ML-r2SCAN+rVV10 gives a two-layer NaAlI4O12 slab (remark: this method failed a lab check) a work of adhesion of 0.731 J/m2.
ML-r2SCAN+rVV10 gives bilayer Nb3RhSe8 (remark: this method failed a lab check) a work of adhesion of 0.356 J/m2.
ML-r2SCAN+rVV10 predicts that bilayer SnMnSO6 (remark: this method failed a lab check) has a work of adhesion of 0.393 J/m2.
ML-r2SCAN+rVV10 predicts that a two-layer Hf5As2Nb4 slab (remark: this method failed a lab check) has a work of adhesion of 0.425 J/m2.
ML-r2SCAN+rVV10 gives a two-layer AlSiTe3 slab (remark: this method failed a lab check) a work of adhesion of 0.246 J/m2.
ML-r2SCAN+rVV10 predicts that bilayer La2Cl5 (remark: this method failed a lab check) has a work of adhesion of 0.240 J/m2.
ML-r2SCAN+rVV10 gives a two-layer TaNi2Te3 slab (remark: this method failed a lab check) a work of adhesion of 0.354 J/m2.
ML-r2SCAN+rVV10 predicts that a two-layer Zn3In2Te6 slab (remark: this method failed a lab check) has a work of adhesion of 0.298 J/m2.
ML-r2SCAN+rVV10 gives a two-layer SnCPH3O3 slab (remark: this method failed a lab check) a work of adhesion of 0.205 J/m2.
ML-r2SCAN+rVV10 gives a two-layer AuC6N6H4O2 slab (remark: this method failed a lab check) a work of adhesion of 0.245 J/m2.
ML-r2SCAN+rVV10 predicts that bilayer PGeTe (remark: this method failed a lab check) has a work of adhesion of 0.298 J/m2.
ML-r2SCAN+rVV10 predicts that bilayer FeCoTe4 (remark: this method failed a lab check) has a work of adhesion of 0.566 J/m2.
ML-r2SCAN+rVV10 gives bilayer LiW2O2Br6 (remark: this method failed a lab check) a work of adhesion of 0.243 J/m2.
ML-r2SCAN+rVV10 gives bilayer CuSe (remark: this method failed a lab check) a work of adhesion of 0.374 J/m2.
ML-r2SCAN+rVV10 predicts that bilayer CuInP2Se6 (remark: this method failed a lab check) has a work of adhesion of 0.277 J/m2.
ML-r2SCAN+rVV10 gives a two-layer Ta2MoSe6 slab (remark: this method failed a lab check) a work of adhesion of 0.362 J/m2.
ML-r2SCAN+rVV10 predicts that a two-layer ZrTeS slab (remark: this method failed a lab check) has a work of adhesion of 0.283 J/m2.
ML-r2SCAN+rVV10 predicts that a two-layer CoBr3 slab (remark: this method failed a lab check) has a work of adhesion of 0.224 J/m2.
ML-r2SCAN+rVV10 gives bilayer CoTe2 (remark: this method failed a lab check) a work of adhesion of 0.786 J/m2.
ML-r2SCAN+rVV10 gives bilayer AgBiAs2Se6 (group 148) (remark: this method failed a lab check) a work of adhesion of 0.292 J/m2.
ML-r2SCAN+rVV10 predicts that a two-layer GaSnTe slab (remark: this method failed a lab check) has a work of adhesion of 0.243 J/m2.
ML-r2SCAN+rVV10 gives a two-layer Sb2Se3 slab (remark: this method failed a lab check) a work of adhesion of 0.302 J/m2.
ML-r2SCAN+rVV10 gives a two-layer ScSe3 slab (remark: this method failed a lab check) a work of adhesion of 0.380 J/m2.
ML-r2SCAN+rVV10 predicts that bilayer Bi2Se2O (remark: this method failed a lab check) has a work of adhesion of 0.317 J/m2.
ML-r2SCAN+rVV10 gives a two-layer SbCo2Se3 slab (remark: this method failed a lab check) a work of adhesion of 0.556 J/m2.
ML-r2SCAN+rVV10 gives a two-layer La2PI2 slab (remark: this method failed a lab check) a work of adhesion of 0.207 J/m2.
ML-r2SCAN+rVV10 predicts that a two-layer Pd2BiSe2 slab (remark: this method failed a lab check) has a work of adhesion of 0.569 J/m2.
ML-r2SCAN+rVV10 gives bilayer MnSb2F12 (remark: this method failed a lab check) a work of adhesion of 0.279 J/m2.
ML-r2SCAN+rVV10 predicts that a two-layer MoZnTeO6 slab (remark: this method failed a lab check) has a work of adhesion of 0.539 J/m2.
ML-r2SCAN+rVV10 predicts that a two-layer GaSiSe slab (remark: this method failed a lab check) has a work of adhesion of 0.249 J/m2.
ML-r2SCAN+rVV10 gives a two-layer SbAsO3 slab (remark: this method failed a lab check) a work of adhesion of 0.358 J/m2.
ML-r2SCAN+rVV10 gives a two-layer AuAgBr4 slab (remark: this method failed a lab check) a work of adhesion of 0.246 J/m2.